Formula  Symmetry  System  Functional  Remark  Result
RhCr3Si2  P-4m2  (111) surface  ML-r2SCAN  -  γ_surf 1.93 J m-2
ScNi2Ge2  I4/mmm  single Ni ↔ Ge site swap, charge: 0  ML-r2SCAN  -  E_f (close antisite pair) 1.76 eV
NbPtSi on CdS(10-10)  -  -  ML-r2SCAN with HSE06 band edges  this method failed a lab check  E_c − E_F at the interface 0.29 eV
Co2Pd2Zn3  C2/m  -  ML-r2SCAN  -  intraband plasma frequency 5.07 eV
Ti5SbAlRhO  Pmn2_1  (001) facet  ML-r2SCAN  -  γ_surf 1.68 J m-2
Li7TaO6  R3  Li-site Pt, growth conditions giving the lowest defect formation energy  ML-r2SCAN with HSE06 band edges  further charges may be stable  formation energy with the Fermi level at midgap 2.76 eV
interface of PbSnO3 with KTa0.75Sb0.25O3, pseudomorphic on LaScO3(001)  -  -  an ML model of a dielectric-dependent hybrid + SOC  this method failed a lab check  band offset CBM(KTa0.75Sb0.25O3) − CBM(PbSnO3) 0.16 eV
ZrMn3  R-3m  -  ML-r2SCAN  -  intraband plasma frequency 1.43 eV
monolayer TiS3 on Bi(01-12)  -  -  ML-r2SCAN+rVV10  -  work of adhesion W_adh for rigid separation 0.38 J m-2
non-crystalline C-B (20 at.% B, balance C, ρ = 1.817 g/cm³)  -  -  ML-r2SCAN+rVV10  a learned potential made the glass  energy of formation 0.53 eV per atom
film of Te(10-10) (P3_121) on Ba2NF(10-14) (R-3m)  -  -  ML-r2SCAN+rVV10  this method failed a lab check  interface separation energy 0.99 J m-2
Bi2ThS5  Pnma  -  ML-r2SCAN  -  static dielectric constant κ 44.0
Ag(001) on top of BaWO4(001)  -  -  ML-r2SCAN+rVV10 with HSE06 band edges  -  E_c − E_F at the interface 1.94 eV
Sc  Im-3m  dilute La solute  ML-r2SCAN  -  solution energy relative to the elemental solute 0.67 eV
BeAl2Cd4Te3O5  P-1  -  ML-HSE06  -  clamped-ion dielectric permittivity ε(∞) 5.52
ZrN in contact with Ge(110)  -  -  ML-r2SCAN  -  interfacial energy γ 1.60 J m-2